compound & space group & functional & VLT (10 nm film) [%] \\
\hline
MnIrPd$_7$Rh$_7$ & P4/mmm & ML-r²SCAN & 15.5 \\
GdAs & Fm-3m & ML-r2SCAN+rVV10 & 40.3 \\
Sr2MgPtAu & P4/nmm & ML-r²SCAN & 40.8 \\
Ni$_3$Ag$_5$ & C2/m & ML-r²SCAN & 29.4 \\
EuNi$_2$ & Imma & ML-r²SCAN & 21.5 \\
YV$_5$Co$_3$ & Pmmm & ML-r²SCAN & 14.4 \\
La$_3$CuTa$_{10}$ & Pmmm & ML-r²SCAN & 20.6 \\
AlSnO$_2$ & R-3m & ML-r²SCAN & 70.4 \\
In$_4$SeS$_3$ & Cmmm & ML-r²SCAN & 62.2 \\
YNiAu3 & Pnma & ML-r²SCAN & 25.8 \\
TcIr$_3$Al$_4$ & Pmmm & ML-r²SCAN & 34.3 \\
U$_8$Ga$_2$Sn$_4$Sb$_2$C$_5$ & P-6m2 & ML-r²SCAN & 24.1 \\
Y$_2$Zn$_3$In$_3$ & P4$_2$/m & ML-r²SCAN & 18.3 \\
TiMnGa$_2$Pd$_2$Au$_2$ & C2/m & ML-r²SCAN & 20.8 \\
RhPd$_2$Bi$_4$ & C2/m & ML-r²SCAN & 22.9 \\
Ir$_3$Cu$_2$Rh & P-3m1 & ML-r²SCAN & 14.6 \\
ThPt$_{12}$ & R-3m & ML-r²SCAN & 20.4 \\
Ca$_3$Pt$_2$Au & Cmmm & ML-r²SCAN & 34.2 \\
Ba$_2$SrCaSb$_2$F$_4$ & P4/mmm & ML-r²SCAN & 97 \\
LaPr3Mg8Zn8Sn8 & Pmmn & ML-r²SCAN & 14.4 \\
Ta$_{11}$Nb$_2$P$_3$C$_8$ & P6$_3$/mmc & ML-r²SCAN & 18.5 \\
NpBe17Os2Rh2 & R3m & ML-r²SCAN & 22.7 \\
YScZn6 & C2/m & ML-r²SCAN & 23.6 \\
ThP$_2$Si$_2$C & I4/mmm & ML-r²SCAN & 31.5 \\